AlN/Mg0.125Cd0.125Zn0.75O on ZnO(10−10) | ML-HSE06 with spin–orbit coupling | estimated energy gap of AlN: 4.29 eV
Ge0.9375Sn0.0625/In0.125Al0.875P on GaAs(110) | ML-HSE06 with spin–orbit coupling | estimated energy gap of Ge₀.₉₃₇₅Sn₀.₀₆₂₅: 0.472 eV
In0.25Ga0.75As0.625P0.375/InAs on GaAs(110) | ML-HSE06 with spin–orbit coupling | estimated energy gap of In₀.₂₅Ga₀.₇₅As₀.₆₂₅P₀.₃₇₅: 1.38 eV
InAs/InAlSb (In content 18.75%) heterojunction, coherently strained to (001)-oriented InP | ML-HSE06 with spin–orbit coupling | estimated energy gap of InAs: 0.326 eV
AlAsP (P content 81.25%)/AlAsP (P content 87.5%) heterojunction, coherently strained to (110)-oriented Ge | ML-HSE06 with spin–orbit coupling | estimated energy gap of AlAs₀.₁₈₇₅P₀.₈₁₂₅: 1.96 eV
AlAs/Zn0.6875Mg0.3125Se on GaAs(001) | ML-HSE06 with spin–orbit coupling | estimated energy gap of AlAs: 2.00 eV
MgSTe (Te content 18.75%)/In₀.₅Al₀.₅As₀.₀₆₂₅P₀.₉₃₇₅ heterojunction, coherently strained to (001)-oriented In₀.₂₅Al₀.₇₅As | ML-HSE06 with spin–orbit coupling | estimated energy gap of MgS₀.₈₁₂₅Te₀.₁₈₇₅: 3.22 eV
ZnCdSe (Zn content 62.5%)/AlAsSb (Sb content 43.75%) heterojunction, coherently strained to (001)-oriented In₀.₈₇₅Ga₀.₁₂₅As | ML-HSE06 with spin–orbit coupling | estimated energy gap of Zn₀.₆₂₅Cd₀.₃₇₅Se: 1.54 eV
InP/In₀.₁₈₇₅Al₀.₈₁₂₅As₀.₈₁₂₅Sb₀.₁₈₇₅ heterojunction, coherently strained to (110)-oriented GaAs | ML-HSE06 with spin–orbit coupling | estimated energy gap of InP: 1.36 eV
InGaAs (In content 25%)/AlGaAs (Al content 93.75%) heterojunction, coherently strained to (001)-oriented GaAs | ML-HSE06 with spin–orbit coupling | estimated energy gap of In₀.₂₅Ga₀.₇₅As: 0.96 eV
CdMgS (Cd content 18.75%)/InAlP (In content 62.5%) heterojunction, coherently strained to (001)-oriented InP | ML-HSE06 with spin–orbit coupling | estimated energy gap of Cd₀.₁₈₇₅Mg₀.₈₁₂₅S: 3.51 eV
ZnMgS (Zn content 6.25%)/ZnSSe (Se content 62.5%) heterojunction, coherently strained to (001)-oriented GaP | ML-HSE06 with spin–orbit coupling | estimated energy gap of Zn₀.₀₆₂₅Mg₀.₉₃₇₅S: 4.12 eV